Predictions of a model fitted to DFT for possibly hypothetical materials.

[ML-HSE06] trigonal K₂GeF₆, Al incorporated on the Ge sublattice (remark: further charges may be stable): (-1/0) charge transition level above the VBM = 2.03 eV
[ML-r2SCAN with HSE06 band edges] GeAs2Se4 (R3c), Se vacancy (remark: further charges may be stable): (-1/0) charge transition level above the VBM = 0.45 eV
[ML-r2SCAN with HSE06 band edges] CuSCN (P63mc), Si on N's site (remark: further charges may be stable): (-1/0) charge transition level above the VBM = 1.51 eV
[ML-HSE06] Ni(PF6)2 (P1), Si on P's site (remark: further charges may be stable): (-1/0) charge transition level above the VBM = 1.94 eV
[ML-r2SCAN with HSE06 band edges] Ba2ScNb4V11O41 (I-42m), interstitial H (remark: further charges may be stable): (-1/0) charge transition level above the VBM = 3.74 eV
[ML-r2SCAN with HSE06 band edges] scheelite-type KReO₄, F incorporated on the O sublattice (remark: further charges may be stable): (-1/0) charge transition level above the VBM = 5.17 eV
[ML-r2SCAN with HSE06 band edges] orthorhombic CuHg₂AlS₄ (Pmn2₁), Mg incorporated on the Al sublattice (remark: further charges may be stable): (-1/0) charge transition level above the VBM = 0.10 eV
[ML-HSE06] rhombohedral KNF₆ (R3̄m), vacant F site (remark: further charges may be stable): (-1/0) charge transition level above the VBM = 4.26 eV